None of the values below was calculated or measured; each is a machine-learned estimate of what the named method would yield. Some random noise has been added.

Estimated binding energy of the complex (neutral defects, energy released on pairing) for the beryllium–zirconium complex (Be(Al)–Zr(i)) in θ-Al2O3 (C2/m) (ML-estimated HSE06 hybrid DFT): about 7.4 eV.
Within ML-estimated r2SCAN meta-GGA, the relaxed separation energy per unit area for the titanium nitride (001)-on-fluorite-structured nickel disilicide (110) interface carrying B at an areal density of 8.6 nm^-2 (remark: not checked against measurements) comes to about 1.8 J m⁻².
If you need the relaxed separation work (lower of the values for leaving the impurity on the film or on the substrate) for the copper(111)-on-gallium oxide (010) (β-gallia type) interface carrying B impurities at 1.0e15 cm⁻² (remark: this method failed a lab check: a work of adhesion's change between two substrates), ML-estimated r²SCAN+rVV10 gives 2.0 J m⁻².
Using ML-estimated r2SCAN meta-GGA, we find that the interfacial segregation energy (energy at the preferred interface site, taking the semiconductor interior as zero) for one Hf atom in an interstitial position in the interfacial region of Ti5Ge3 (Mn5Si3 type)/SiGe(110) (remark: an idealized interface) is about -1.7 eV.
Applied to vanadium(110) in contact with rhombohedral perovskite-structured lanthanum aluminate (11-20) across an interface containing B at 3/4 monolayer coverage (remark: this method failed a lab check: a work of adhesion's change between two substrates), ML-estimated r²SCAN+rVV10 gives the interfacial work of separation as 1.7 J m⁻².
Going by ML-estimated HSE06 hybrid DFT, the pairing energy (positive if bound) for neutral pair from neutral constituents for La_Si–Ru_Ge in zinc blende SiGe (long-range-ordered alloy) should be 1.7 eV.
Next is a magnesium substitutional on aluminum complexed with an interstitial tantalum atom in wurtzite aluminium nitride (P6<sub>3</sub>mc, No. 186), where ML-estimated HSE06 hybrid DFT puts the E<sub>bind</sub> (neutral pair from neutral constituents, energy cost of separating the pair) at 5.6 eV.
The ML-estimated HSE06 hybrid DFT prediction for the binding energy (positive if they attract) (between neutral defects) of the Nb-Zn pair (Nb_Si–Zn_i) in zinc-blende Si0.5Ge0.5 (ordered alloy) is 3.17 eV.
The table lists the ML-estimated r2SCAN meta-GGA work of adhesion (energy per area to part the interface into relaxed surfaces, leaving the impurity where the energy is lower) for nickel(001) bonded to lithium niobate-structured lithium tantalate (11-20) with S at 2.5 atoms per nm² in between (remark: not checked against measurements) as about 0.57 J m⁻².
Q: What is the ML-estimated r²SCAN+rVV10 film-substrate work of separation (including relaxation, with the impurity remaining on the surface where it is more stable) for FeSi-structured rhodium silicide (001) coated with gold(111), with C impurities at 1.2e15 cm⁻² at the boundary (remark: this method has passed no lab check, and failed one on pairs that react)? A: about 0.6 J m⁻².
Within the ML-estimated r2SCAN meta-GGA approximation, the work of separation (relaxed, with the impurity staying on whichever surface gives the lower energy) for the antimony(0001)/Nb-terminated aluminium diboride-structured niobium diboride (0001) junction incorporating 2.8 atoms of O per square nanometre (remark: not checked against measurements) takes the value 1.07 J m⁻².
When a single Cr interstitial located at the SiGe(001)/V3Rh (relaxed from COD 1538188) boundary (remark: an idealized interface) is treated with ML-estimated r2SCAN meta-GGA, the dopant segregation energy is -3.6 eV.
Density functional theory with ML-estimated HSE06 hybrid DFT puts the overall binding energy for the dopant-decorated vacancy Te3AsV in diamond cubic Si (Fd-3m) (remark: all defects neutral) at 10.5 eV.
Q: What is the ML-estimated r2SCAN meta-GGA segregation energy (final minus initial energy as the dopant leaves the semiconductor interior for the best interface site) for Bi substituting for Si at the boundary between silicon(001) and a film of ZrVSi (remark: an idealized interface)? A: -1.0 eV.
Entry for H on O's site next to interstitial Cr in anatase TiO2 (I41/amd): ML-estimated HSE06 hybrid DFT association energy (energy released on pairing) for neutral defects = about 1.8 eV.
In the case of the Co-Fe pair (Co_Ge–Fe_Ge) in zinc blende Si0.5Ge0.5 (ordered alloy phase), the Eb (positive = bound) for neutral pair from neutral constituents from ML-estimated HSE06 hybrid DFT is 0.2 eV.
In the case of interstitial Au next to interstitial W in CuAu-I ordered InGaAs2 (P-4m2, an ordered alloy), the binding energy of the complex (isolated defects minus complex) for neutral pair from neutral constituents from ML-estimated HSE06 hybrid DFT is about 1.0 eV.
